ML-r2SCAN+rVV10 predicts that 83SiO2-17Ta2O5 glass (mol%) (remark: a learned potential made the glass) has a density of 3.80 g/cm³.
ML-r²SCAN predicts that Fe40Ta38Ni15W7 glass (remark: a learned potential made the glass) has a density of 13.22 g/cm³.
ML-r2SCAN+rVV10 gives 86ZrO2·14SnO2 glass (remark: a learned potential made the glass) a density of 5.66 g/cm³.
ML-r2SCAN+rVV10 gives 33.8La2O3-59.2ZrO2-7Ga2O3 glass (mol%) (remark: a learned potential made the glass) a density of 5.83 g/cm³.
ML-r2SCAN+rVV10 gives amorphous Si$_{22.1}$La$_{16}$O$_{49.6}$N$_{12.4}$ (remark: a learned potential made the glass) a density of 4.50 g/cm³.
ML-r2SCAN+rVV10 gives 92.5HfO2·5.4Y2O3·2.2La2O3 glass (remark: a learned potential made the glass) a density of 8.96 g/cm³.
ML-r2SCAN+rVV10 predicts that amorphous Zn44Ge26Ag15W15 oxide (remark: a learned potential made the glass) has a density of 5.86 g/cm³.
ML-r2SCAN+rVV10 gives 68.7TiO2-22.7La2O3-8.6SiO2 glass (mol%) (remark: a learned potential made the glass) a density of 4.87 g/cm³.